Q: What does ML-r2SCAN and r2SCAN+rVV10 give for RhIn3S6 [P21/m]?
A: The birefringence Δn is 0.39.

Q: What does ML-r2SCAN and r2SCAN+rVV10 give for Be3SeS2 [Fdd2]?
A: The birefringence Δn is 0.01.

Q: What does ML-PBEsol+U, on the structure from r2SCAN, of the electrons alone, at long wavelengths give for Li2MnSnTe4 [Pc]?
A: The birefringence Δn is 0.07.

Task: estimate the ML-hybrid DFT (HSE06) result for SmOF [P4/nmm].
Answer: birefringence Δn 0.08

Task: estimate the ML-hybrid DFT (HSE06) result for ZnInGaSe2O2 [C2].
Answer: birefringence Δn 0.11

Task: estimate the ML-hybrid DFT (HSE06) result for Ag2MnSiSe2S2 [Fmm2].
Answer: birefringence Δn 0.09

Task: estimate the ML-hybrid DFT (HSE06) result for SrGe2S5 [Fd-3m].
Answer: birefringence Δn 0.01

Task: estimate the ML-r2SCAN and r2SCAN+rVV10 result for KYSe2 [R-3m].
Answer: birefringence Δn 0.29

Q: What does ML-r2SCAN, of the electrons alone, at long wavelengths give for Ba6MgBe2Si2F10 [Cm]?
A: The birefringence Δn is 0.55.

Q: What does ML-DFT (r2SCAN) give for Rb2BiPb2O5 [P-4m2]?
A: The birefringence Δn is 0.06.

Task: estimate the ML-hybrid DFT (HSE06) result for CaV3As2P6O25 [P-1].
Answer: birefringence Δn 0.12

Q: What does ML-hybrid DFT (HSE06) give for BaRa3CoN9O3 [P63/m]?
A: The birefringence Δn is 0.16.

Q: What does ML-hybrid DFT (HSE06) give for K2PtS2 [Immm]?
A: The birefringence Δn is 0.72.

Task: estimate the ML-hybrid DFT (HSE06) result for MgBe2S3 [Cc].
Answer: birefringence Δn 0.01

Q: What does ML-DFT (r2SCAN) give for LuP3O9 [Cc]?
A: The birefringence Δn is 0.02.

Task: estimate the ML-hybrid DFT (HSE06) result for Gd3IrO6 [Cmc21].
Answer: birefringence Δn 0.12

Q: What does ML-DFT (r2SCAN) give for LaNb3O9 [P21/m]?
A: The birefringence Δn is 0.15.

Task: estimate the ML-DFT (r2SCAN) result for Li2ZnIn2F7 [Cc].
Answer: birefringence Δn 0.26

Task: estimate the ML-r2SCAN and r2SCAN+rVV10 result for Sr2Ca2As2O [I4/mmm].
Answer: birefringence Δn 0.11

Task: estimate the ML-hybrid DFT (HSE06) result for SrAgBiTe3 [P21/m].
Answer: birefringence Δn 0.52

Task: estimate the ML-r2SCAN and r2SCAN+rVV10 result for TlYGeBr6 [P312].
Answer: birefringence Δn 0.08

Q: What does ML-r2SCAN and r2SCAN+rVV10 give for BiLaSe3 [P21/m]?
A: The birefringence Δn is 0.34.

Q: What does ML-hybrid DFT (HSE06) give for Ca3Y2Ir2Os2O18 [P-31c]?
A: The birefringence Δn is 0.48.

Task: estimate the ML-r2SCAN and r2SCAN+rVV10 result for WMo2Se2S4 [P3m1].
Answer: birefringence Δn 1.51